A fitted model's guesses for materials that may not exist.

Calculations on the BiSbO3/CaZrO3 heterojunction on La0.5Bi0.5GaO3(001) with an ML model of a dielectric-dependent hybrid + spin-orbit coupling (remark: this method failed a lab check) yield a VBM of BiSbO3 relative to CaZrO3 of 1.03 eV.
With ML-r2SCAN, we obtain for glassy Sn0.85Si0.15O2 (remark: a learned potential made the glass) an ε(0) of 13.1.
With ML-r2SCAN, we obtain for SrGa4O7 [#62] a κL (avg., isotopically pure, 300 K, r2SCAN-BTE) of 1.51 W/mK.
With ML-HSE06, we obtain for Rb2NaAsO4 [#11] a predicted bandgap of 5.44 eV.
With ML-r2SCAN with HSE06 band edges, we obtain for a hydrogen interstitial in monoclinic zinc tungstate (remark: further charges may be stable) a trap level Et − Ev (+1/0) of 3.92 eV.
With ML-r2SCAN, we obtain for the Ti2HgO(01-13) surface [#164] a surface energy γ of 1.08 J m-2.
Calculations on KBaAmWO6 [#216] with ML-r2SCAN yield an E_f of -2.80 eV atom⁻¹.
With ML-r2SCAN, we obtain for glassy Si0.64Ta0.36OxNy (N/(N+O) = 0.23) (remark: a learned potential made the glass) a per-atom formation energy of -2.40 eV atom⁻¹.
With ML-r2SCAN on a learned potential's paths, we obtain for Cu migration by the vacancy mechanism in CuSn [P6/mmm] (path: the easiest) a diffusion barrier of 0.88 eV.
With an ML model of the study of adsorption in HSE06 (starting from r2SCAN's structures), we obtain for the AcTaO4(001) surface [#12] a HSE06 adsorption energy of OH of 2.22 eV.
Calculations on MgMo3Pt6W6Au [#63] with ML-r2SCAN yield an E_f of -0.27 eV atom⁻¹.
Calculations on the ScZrGe2(100) surface [#109] with ML-r2SCAN yield a nitrogen adsorption energy calculated with the r²SCAN functional of -1.25 eV.
With ML-r2SCAN, we obtain for crystalline MoNbN2 in contact with a-Al2O3 (remark: a learned potential made the glass) an unrelaxed work of separation of 1.61 J m-2.
With ML-r2SCAN+rVV10 with HSE06 band edges, we obtain for a Ho2O2Se (01-11)/AlAs (110) junction (remark: 4f levels left out) a VBM of Ho2O2Se relative to AlAs of -0.72 eV.
Calculations on Ca4Rh7P6 [#229] with ML-r2SCAN yield a bulk elastic modulus of 135 GPa.
Calculations on TeO2Cl2·H2O [Pmn21] with ML-HSE06 yield an ion-clamped dielectric constant of 3.28.
With ML-r2SCAN+rVV10 with HSE06 band edges, we obtain for Pm-3m Cu3Au(100) on F-43m ScPtSb(110) (remark: this method failed a lab check) an electron Schottky barrier of 0.82 eV.
With ML-r2SCAN, we obtain for the NiZn2Si2(01-11) surface [#164] a surface energy γ of 0.76 J m-2.
With ML-r2SCAN, we obtain for AlIn6GaSb8 [#136] a bulk elastic modulus of 44.0 GPa.
With ML-r2SCAN, from the Fermi surface, we obtain for Ba7BiSb2O2 [#139] a mean intraband plasma frequency of 1.76 eV.
Calculations on the In0.875Ga0.125As0.875P0.125/Hg0.125Cd0.3125Mg0.5625Se heterojunction on In0.1875Al0.8125Sb(001) with ML-HSE06 + spin-orbit coupling (remark: this method failed a lab check) yield a VBM of In0.875Ga0.125As0.875P0.125 relative to Hg0.125Cd0.3125Mg0.5625Se of 1.02 eV.
With an ML model of a dielectric-dependent hybrid + spin-orbit coupling, we obtain for the La0.5Y0.5InO3/LaAl0.5Y0.5O3 heterojunction on SrHf0.25Ti0.75O3(001) (remark: this method failed a lab check) a VBM of La0.5Y0.5InO3 relative to LaAl0.5Y0.5O3 of 0.26 eV.
Calculations on the Ba0.5Sr0.5TiO3/KTa0.5Nb0.5O3 heterojunction on SrTiO3(001) with an ML model of a dielectric-dependent hybrid + spin-orbit coupling (remark: this method failed a lab check) yield a VBM of Ba0.5Sr0.5TiO3 relative to KTa0.5Nb0.5O3 of 0.44 eV.
With ML-r2SCAN+rVV10 with HSE06 band edges, we obtain for Pm-3m MgAu(110) on P21/c Ba3As14(011) (remark: this method failed a lab check) an electron Schottky barrier of 0.69 eV.